Surrogate-model predictions for known or invented materials (not simulated directly).

* Nb2Te9 (P-1), (01-1) surface: ML-r2SCAN+rVV10 ionization potential (IP) 4.65 eV
* C₁₀H₂₁NO₃ (P2₁), (001) surface plane: ML-r²SCAN ionization potential (IP) 5.32 eV
* SiSF2 (Amm2), (010) surface: ML-r2SCAN+rVV10 ionization potential (IP) 7.66 eV
* rubidium lead telluride Rb₂Pb₂Te₃ (Pnma), (100) surface plane: ML-r2SCAN+rVV10 ionization potential (IP) 3.90 eV